According to ML-r2SCAN, HfZr30Zn7Pd8 [I4/m] has a largest intraband plasma frequency of 2.7 eV.

At the ML-r2SCAN+rVV10 level, Ga2SnNiTe4 [I-4] shows a largest intraband plasma frequency of 0.8 eV.

According to ML-r2SCAN, Lu2Co12Si7 [P-6] has a largest intraband plasma frequency of 2.4 eV.

According to ML-r2SCAN, Ir2NiMo [P-3m1] has a largest intraband plasma frequency of 6.0 eV.

At the ML-r2SCAN level, Pt5Sn3Ni10V6 [I4/mmm] shows a largest intraband plasma frequency of 2.9 eV.

At the ML-r2SCAN level, MoMnBi [Pnma] shows a largest intraband plasma frequency of 2.8 eV.

According to ML-r2SCAN, TiMnPd2 [I4/mmm] has a largest intraband plasma frequency of 2.4 eV.

At the ML-r2SCAN level, IrSc3S [Cmcm] shows a largest intraband plasma frequency of 2.9 eV.

At the ML-r2SCAN level, Ag5MgSr6 [Immm] shows a largest intraband plasma frequency of 4.6 eV.

According to ML-r2SCAN, Y2GeB6 [Pbam] has a largest intraband plasma frequency of 4.1 eV.

At the ML-r2SCAN+rVV10 level, La8GeAs3Te4 [R-3m] shows a largest intraband plasma frequency of 3.5 eV.

According to ML-r2SCAN, InHfIr2 [P4/mmm] has a largest intraband plasma frequency of 7.4 eV.

At the ML-r2SCAN level, Ru4Ni2Zn2La8Ca5 [Amm2] shows a largest intraband plasma frequency of 2.1 eV.

According to ML-r2SCAN, Ga5Pd4Co [P4/mmm] has a largest intraband plasma frequency of 6.6 eV.

At the ML-r2SCAN level, Co5TaTi4 [P4/mmm] shows a largest intraband plasma frequency of 4.1 eV.

At the ML-r2SCAN level, Ta4SbSe8 [I-4m2] shows a largest intraband plasma frequency of 2.2 eV.

According to ML-r2SCAN, Al4InCu3Y2 [P-4m2] has a largest intraband plasma frequency of 5.4 eV.

According to ML-r2SCAN, Au2Ni7Ru [P-1] has a largest intraband plasma frequency of 4.4 eV.

According to ML-r2SCAN, Mg4CaP3 [P4/mmm] has a largest intraband plasma frequency of 2.3 eV.

According to ML-r2SCAN, MoTa4HfAs6 [P-6m2] has a largest intraband plasma frequency of 2.2 eV.

At the ML-r2SCAN level, AuRh5Si4 [P4/mmm] shows a largest intraband plasma frequency of 5.8 eV.

At the ML-r2SCAN level, Rh6PtSn2 [C2/m] shows a largest intraband plasma frequency of 3.5 eV.

According to ML-r2SCAN, Zn4Pt5Ti [P4/mmm] has a largest intraband plasma frequency of 5.7 eV.

At the ML-r2SCAN level, AgNiIn15As14 [Pmmm] shows a largest intraband plasma frequency of 3.2 eV.